Crystal & Space group & Method & Remark & Result \\
\hline
N2 Se1 Zr2 & #194 & ML-r²SCAN & - & highest polar longitudinal optical phonon frequency 669 cm-1 \\
BaCa2Dy2MnMo6Se13 & I4/mcm & ML-r²SCAN & 4f levels left out & estimated bandgap volume deformation potential α$_V$ 1.4 eV \\